Estimated by a model fitted to DFT

ML-r²SCAN+rVV10 predicts that an YAg(110) [Pm-3m]/CuMnAs(001) [P4/nmm] stack has a work of interfacial separation of 2.95 J m-2.

ML-r²SCAN+rVV10 predicts that a Cu(110) [Fm-3m]/Ti3O(0001) [P-31c] stack has a work of interfacial separation of 4.09 J m-2.

ML-r²SCAN+rVV10 gives the KTaO3(110) (cubic perovskite structure)/Sr(111) interface (remark: this method failed a lab check: a work of adhesion's change between two substrates) a work of separation (WoS) of 1.15 J m-2.

ML-r²SCAN+rVV10 gives Os(0001) on Ti-ended CaTiO3(010) (orthorhombic perovskite structure) (remark: this method failed a lab check: a work of adhesion's change between two substrates) a work of separation (WoS) of 1.67 J m-2.

ML-r²SCAN+rVV10 predicts that a BiGaO3(100) [Pcca]/CdP2(010) [Pna21] stack has a work of interfacial separation of 0.67 J m-2.

ML-r²SCAN+rVV10 gives a LiNbO2(0001) [P63/mmc]/Ga2O3(0001) [R-3c] stack a work of interfacial separation of 2.03 J m-2.

ML-r²SCAN+rVV10 predicts that a TbHg(100) [Pm-3m]/TiAl3(101) [I4/mmm] stack has a work of interfacial separation of 2.76 J m-2.

ML-r²SCAN+rVV10 predicts that Cmcm ScGe2(010) on I41/amd YSi2(103) has a work of interfacial separation of 1.88 J m-2.

ML-r²SCAN+rVV10 predicts that a ZrSi2(010) [Cmcm]/MoP(0001) [P-6m2] stack has a work of interfacial separation of 5.29 J m-2.

ML-r²SCAN+rVV10 gives a CoPt(001) [P4/mmm]/Ir3Ge7(100) [Im-3m] stack a work of interfacial separation of 3.58 J m-2.

ML-r²SCAN+rVV10 predicts that Fm-3m ZrC(100) on Fd-3m La2Sn2O7(100) (remark: this method failed a lab check: work of separation) has a work of interfacial separation of 1.74 J m-2.

ML-r²SCAN+rVV10 predicts that a WP2(010) [Cmc21]/NaBr(110) [Fm-3m] stack (remark: this method failed a lab check: work of separation) has a work of interfacial separation of 0.23 J m-2.

ML-r²SCAN+rVV10 predicts that a CoPt(100) [P4/mmm]/MgSiAs2(101) [I-42d] stack (remark: this method failed a lab check: work of separation) has a work of interfacial separation of 2.92 J m-2.

ML-r²SCAN+rVV10 predicts that a La2BiO2(101) [I4/mmm]/YSi2(11-20) [P6/mmm] stack has a work of interfacial separation of 1.24 J m-2.

ML-r²SCAN+rVV10 gives a GdNbO4(010) [C2/c]/SrZn2P2(0001) [P-3m1] stack a work of interfacial separation of 0.75 J m-2.

ML-r²SCAN+rVV10 predicts that the Ti2N(101) (anti-rutile structure)/Zr(0001) interface (remark: this method has passed no lab check, and failed one on pairs that react) has a work of separation (WoS) of 3.73 J m-2.

ML-r²SCAN+rVV10 predicts that the TaN-terminated Ta2N(11−21) (ε-Fe2N structure)/Re(0001) interface (remark: this method has passed no lab check, and failed one on pairs that react) has a work of separation (WoS) of 4.67 J m-2.

ML-r²SCAN+rVV10 gives a MgAl2O4(111) [Fd-3m]/FeP2(001) [Pnnm] stack a work of interfacial separation of 2.52 J m-2.

ML-r²SCAN+rVV10 predicts that Fm-3m ScB12(100) on Fd-3m HfMo2(110) has a work of interfacial separation of 5.42 J m-2.

ML-r²SCAN+rVV10 predicts that a CuAlTe2(110) [I-42d]/RbH(110) [Fm-3m] stack has a work of interfacial separation of 1.07 J m-2.

ML-r²SCAN+rVV10 predicts that the N-terminated TaN(11−21) (ε-TaN structure)/Ce(111) interface (remark: this method has passed no lab check, and failed one on pairs that react) has a work of separation (WoS) of 3.68 J m-2.

ML-r²SCAN+rVV10 predicts that a ThO2(110) [Fm-3m]/InGaAs2(001) [P-4m2] [zincblende (100)] stack has a work of interfacial separation of 1.13 J m-2.

ML-r²SCAN+rVV10 predicts that a Ti5Si3(0001) [P63/mcm]/Ru7B3(0001) [P63mc] stack has a work of interfacial separation of 5.32 J m-2.

ML-r²SCAN+rVV10 gives a Na2O(111) [Fm-3m]/RbLuO2(10-14) [R-3m] stack a work of interfacial separation of 0.6 J m-2.